Values estimated by a neural network for possibly hypothetical materials

* RuSb on Si(001), with segregated Au: ML-r2SCAN with HSE06 band edges (remark: this method failed a lab check) electron barrier 0.6 eV
* Si$_{8}$AgHgAu$_{22}$ [I$\bar{4}$m2, tetragonal]: ML-r2SCAN meta-GGA shear modulus 24 GPa
* (210)-oriented Al$_{2}$PtHf$_{2}$ surface [P4/mbm, tetragonal]: ML-r2SCAN meta-GGA surface energy 2.1 J/m2
* VPd$_{3}$/3C-SiC (110): ML-r2SCAN meta-GGA interface energy 1.5 J/m²
* amorphous SiO$_{2}$/HfO$_{2}$ gate stack with 75% W–25% V oxide dipole layer: ML-r2SCAN meta-GGA (remark: a learned potential made the glass; this method failed a lab check; the HfO2 is largely crystalline) threshold shift -0.21 V
* Co (0001)/TaSi$_{2}$ (0001) interface: ML-r2SCAN+rVV10 (remark: this method failed a lab check) work of separation 4.7 J/m²
* CuGa$_{2}$/InGaP$_{2}$ (110): ML-r2SCAN meta-GGA interface energy 0.6 J/m²
* film of Nb$_{2}$B$_{3}$ (010) on CaTiO$_{3}$ (100): ML-r2SCAN+rVV10 with HSE06 band edges (remark: this method failed a lab check) electron barrier 0.3 eV
* Sc$_{2}$YB$_{3}$S$_{9}$ [Pnnm, orthorhombic], neutral S monovacancy, S-rich growth conditions: ML-r2SCAN meta-GGA formation energy 3.3 eV
* stannite-type SnMgCu$_{2}$S$_{4}$, Mg-on-Sn antisite defect: ML-r2SCAN+rVV10 with HSE06 band edges (remark: further charges may be stable) transition level above valence band (0/-1) 0.2 eV
* Mg4BeSi10O25 [Ccc2]: ML-HSE06 hybrid DFT formation energy -2.9 eV/atom
* (211)-oriented GaIn$_{3}$Se$_{4}$S$_{2}$ surface [I4$_{1}$/amd, tetragonal]: ML-r2SCAN+rVV10 surface energy 0.4 J/m2
* Sc2Ni12P7 [P-6]: ML-r2SCAN meta-GGA formation energy -0.8 eV/atom
* a-Ga$_{5}$As$_{38}$Sb$_{12}$Se$_{45}$: an ML model of a learned potential density 4.7 g/cm³
* I41/amd Sn(110) on F-43m InAs(110): ML-r2SCAN+rVV10 with HSE06 band edges (remark: this method failed a lab check) electron barrier -0.3 eV
* RePd$_{7}$Cr [C2/m, monoclinic]: ML-r2SCAN meta-GGA shear modulus 74 GPa
* Sn (100)/Sr-ended SrZrO$_{3}$ (101) interface: ML-r2SCAN+rVV10 with HSE06 band edges electron barrier 1.6 eV
* PbClF (001)/CuInSe$_{2}$ (101) interface: ML-r2SCAN+rVV10 with HSE06 band edges valence offset (film less substrate) -2.6 eV
* Zn$_{4}$Ti$_{4}$SrBaO$_{14}$ [P$\bar{1}$, triclinic]: ML-r2SCAN meta-GGA hole mass 5 m_e
* amorphous 66.7Ta$_{2}$O$_{5}$·18.5Y$_{2}$O$_{3}$·14.8HfO$_{2}$: ML-r2SCAN meta-GGA (remark: a learned potential made the glass) static dielectric constant 19
* (10$\bar{1}$0)-oriented Zn$_{3}$CrIn$_{2}$ surface [P6$_{3}$/mmc, hexagonal]: ML-r2SCAN meta-GGA work function 4.2 eV
* Ta$_{5}$Si$_{4}$ [P4$_{1}$2$_{1}$2, tetragonal], neutral Ta monovacancy, Ta-rich growth conditions: ML-r2SCAN meta-GGA formation energy 1.4 eV
* (100)-oriented Co$_{2}$ZrSm$_{2}$Si$_{3}$ surface [Cmcm, orthorhombic]: ML-r2SCAN meta-GGA surface energy 1.7 J/m2
* (010)-oriented Co$_{3}$CuO$_{6}$ surface [Cmcm, orthorhombic]: ML-r2SCAN meta-GGA work function 6.2 eV